Calculated results with some random noise added

{"formula": "sapphire (aluminum(III) oxide)", "case": "La-C pair (La(Al)–C(O))", "xc": "approximate DFT-HSE06", "remark": "C_O–La_Al(+4) may not be converged; the host may rearrange around C_O–La_Al(+2); the host may rearrange around C_O–La_Al(+4)", "transition level above valence band (+4/+2) [eV]": 1.85}